# ML estimates

[ML-r²SCAN+D3] amorphous Ge30Sb5Se35Te30 (remark: a learned potential made the glass): formation energy per atom (ΔE_f) = -0.1 eV per atom
[ML-r²SCAN+rVV10] amorphous Te60Al40 oxide (remark: a learned potential made the glass): formation energy per atom (E_form) = -1.8 eV per atom
[ML-r²SCAN+rVV10] AlC₃NS₂Cl₅ in P2₁/m: predicted band gap E_g = 0.4 eV
[ML-r²SCAN] amorphous Fe70P16B8Ta6 (remark: a learned potential made the glass; the modulus is about 15% above a fully relaxed glass's): Young's modulus of elasticity = 155 GPa
[ML-r²SCAN] AlSc/amorphous ZrO₂ stack (remark: a learned potential made the glass): unrelaxed work of adhesion = 3.7 J m-2
[ML-HSE06 + spin-orbit coupling] Ga₀.₃₁₂₅In₀.₆₈₇₅As/Ga₀.₇₅Al₀.₂₅Sb heterostructure grown on InP(001) (remark: this method failed a lab check): conduction-band offset (second layer minus the first layer) = 1.0 eV
[ML-r²SCAN+D3] melt-quenched amorphous Sb₈As₆Se₈₀Te₆ (remark: a learned potential made the glass): predicted electronic band gap ignoring tail states = 1.3 eV
[an ML model of the study of a defect (r²SCAN, against HSE06's band edges)] Mg₂S₂Br₃ in P1̄, H in an interstitial position (remark: further charges may be stable): mid-gap defect formation energy in the most favourable chemical-potential limit = 1.4 eV
[ML-r²SCAN] copper cobalt selenide (Cu₃CoSe₄) in P4̄3m: elastic shear modulus = 17 GPa
[ML-r²SCAN with HSE06 band edges] lead tin oxide (Pb₃SnO₅) in P2₁, Al incorporated on the Sn sublattice, in the growth limit that most favours this defect (remark: further charges may be stable): formation energy for E_F in the middle of the band gap = 0.3 eV
[ML-r²SCAN with HSE06 band edges] strontium sulfide (SrS₃) in P4̄2₁m, As incorporated on the S sublattice, in the growth limit that most favours this defect (remark: further charges may be stable): formation energy for E_F in the middle of the band gap = 1.1 eV
[ML-r²SCAN] yttrium titanium oxide (Y₂Ti₄O₁₁) in C2/m, neutral Ti monovacancy, titanium chemical potential at its upper limit: E_form = 13.4 eV
[ML-r²SCAN+U+rVV10] cesium yttrium titanium oxide (Cs₂Y₂Ti₃O₁₀) in P2₁/c: elastic shear modulus = 44 GPa
[ML-r²SCAN, quasi-harmonic to first order] sodium calcium bismuth nitride (NaCaBiN₂) in Pmmm: r²SCAN orientation-averaged coefficient of linear thermal expansion at room temperature = 19 ppm/°C
[ML-r²SCAN+rVV10] Fm-3m Pt(111) on R-3m RbLuO2(0001), fit 3 (remark: this method failed a lab check): interface separation energy = 0.7 J m-2
[ML-r²SCAN] calcium fluoride (CaF₂) in P4₂/mnm: ε_∞ = 2.0
[ML-r²SCAN+rVV10 with HSE06 band edges] tetragonal LaOBr(001) on an orthorhombic Ag₂GeS₃(100) substrate: valence-band offset (film minus the substrate) = -1.6 eV
[ML-PBEsol] yttrium rhodium hydride (Y₆RhH₈) in Immm: elastic shear modulus = 38 GPa
[ML-r²SCAN+rVV10] melt-quenched amorphous 46.6SiO₂–39.8GeO₂–13.6Al₂O₃ (mol%) (remark: a learned potential made the glass): formation energy per atom (E_form) = -2.5 eV per atom
[ML-r²SCAN+rVV10 with HSE06 band edges] zircon GdVO₄(100) on a hexagonal ZnO(112̄0) substrate (remark: 4f levels left out): valence-band offset (film minus the substrate) = -1.1 eV
[ML-r²SCAN with HSE06 band edges] SiGe(100) covered by Y₅Si₃ (remark: this method failed a lab check): n-type SBH = 0.3 eV
[ML-r²SCAN] Cl dissolved in Al at 550 K: free energy of solute segregation to grain boundaries = -1.4 eV
[ML-r²SCAN] barium strontium carbide (BaSrC₃) in C2/m, interchange of one Sr atom and one Ba atom, charge: 0: swap energy ΔE_swap for two nearby atoms = 0.0 eV
[ML-r²SCAN with HSE06's shift] melt-quenched amorphous 49.1Nb₂O₅–22.7B₂O₃–10Al₂O₃–18.2TiO₂ (mol%) (remark: a learned potential made the glass; this method failed a lab check): predicted Tauc gap = 4.3 eV
[ML-HSE06] yttrium hafnium oxide (Y₂Hf₅O₁₃) in I4̄m2 (remark: without LO-TO splitting): highest Γ-point phonon frequency = 730 cm-1
[ML-r²SCAN+U] Ni4O3(O2) in R-3m, at 300 K: isotopically pure κ_ph = 20 W m-1 K-1
[ML-RPBE] Ag2CdGeS2Se2 in C2, (100) surface: RPBE adsorption energy of H = 1.2 eV
[ML-HSE06] titanium thorium oxide (Ti₃ThO₈) in P2/m (remark: without LO-TO splitting): highest Γ-point phonon frequency = 812 cm-1
[ML-r²SCAN] francium americium magnesium oxide (Fr₈AmMgO₁₀) in C2, (511̄) facet, from the bulk band edges: ionization potential = 2.6 eV
[ML-r²SCAN+rVV10] Si₂GeSb₃Se₉ in Cc, (010) facet, from the bulk band edges: ionization potential = 5.3 eV
[ML-r²SCAN+rVV10] gadolinium yttrium bismuth oxide (Gd₃Y₃Bi₂O₁₂) in I4̄2m, neutral O monovacancy, oxygen chemical potential at its upper limit: E_form = 4.1 eV
[an ML model of a dielectric-dependent hybrid + spin-orbit coupling] β-AlGaO₃/β-In₀.₅Al₁.₅O₃ heterostructure grown on β-Al₀.₂₅In₀.₂₅Ga₁.₅O₃(010) (remark: this method failed a lab check): valence-band offset (first layer minus the second layer) = 0.3 eV